At the ML model of a dielectric-dependent hybrid with spin–orbit coupling level, the β-Al0.5In0.25Ga1.25O3/β-(AlxGa1−x)2O3 (x = 0.375) heterojunction, (001) orientation, at the in-plane lattice constant of β-Al1.25Ga0.75O3 (remark: this method failed a lab check) shows an electron barrier from the first layer into the second of 0.58 eV. At the ML-r²SCAN+rVV10 with HSE06 band edges level, an O-site vacancy in CaO (Pbcm) (under the most favorable growth conditions for the defect) (remark: further charges may be stable) shows a formation energy with Fermi level in mid gap of -0.37 eV. At the ML-r²SCAN with hybrid band edges level, the amorphous Zr0.8Er0.2O1.9/ML MoSe2 interface (remark: a learned potential made the glass; this method failed a lab check; 4f levels left out) shows an electron barrier of 1.79 eV. According to ML-r²SCAN+rVV10 with HSE06 band edges, the interface between CuZn(110) and BaO-ended BaZrO3(001) has an electron barrier of 1.88 eV.